Task: estimate the ML-r2SCAN+rVV10 result for tetragonal MgCu2GeSe4 in No. 121.
Answer: electron effective mass 0.119 m₀

Q: What does ML-r2SCAN meta-GGA give for monoclinic PdNa2H2F8 in No. 10?
A: The electron effective mass is 7.4 m₀.

Q: What does ML-r2SCAN+U give for triclinic NiNa3Te3 in No. 2?
A: The electron effective mass is 1.84 m₀.

Task: estimate the ML-r2SCAN+rVV10 result for triclinic PaCe2Cs2SbTe8 in No. 2.
Answer: electron effective mass 18.7 m₀

Q: What does ML-r2SCAN meta-GGA give for RbLaF4 in Pnma?
A: The electron effective mass is 26.2 m₀.

Task: estimate the ML-r2SCAN meta-GGA result for rhombohedral TbNaSe2 in No. 166.
Answer: electron effective mass 0.49 m₀

Task: estimate the ML-r2SCAN+rVV10 result for Zn9CdHg2Te12 in Pmc21.
Answer: electron effective mass 0.106 m₀

Task: estimate the ML-r2SCAN+rVV10 result for monoclinic C7H7MnHfO6 in No. 15.
Answer: electron effective mass 7.8 m₀

Task: estimate the ML-r2SCAN meta-GGA result for monoclinic ScCuS2 in No. 13.
Answer: electron effective mass 0.78 m₀

Q: What does ML-r2SCAN+rVV10 give for monoclinic HgNpO8Se2 in No. 8?
A: The electron effective mass is 8.0 m₀.

Q: What does ML-r2SCAN+U give for ZnFeNi2O4 in P-1?
A: The electron effective mass is 0.34 m₀.

Task: estimate the ML-r2SCAN+rVV10 result for monoclinic Si7K6FNO in No. 14.
Answer: electron effective mass 0.93 m₀

Q: What does ML-r2SCAN+U give for orthorhombic URb2I2Br4 in No. 65?
A: The electron effective mass is 13.2 m₀.

Task: estimate the ML-r2SCAN+rVV10 result for orthorhombic SrBa3Te4 in No. 65.
Answer: electron effective mass 0.38 m₀

Q: What does ML-r2SCAN meta-GGA give for tetragonal SnTiO4 in No. 88?
A: The electron effective mass is 1.50 m₀.

Q: What does ML-r2SCAN meta-GGA give for monoclinic Ca2N2Se in No. 15?
A: The electron effective mass is 0.92 m₀.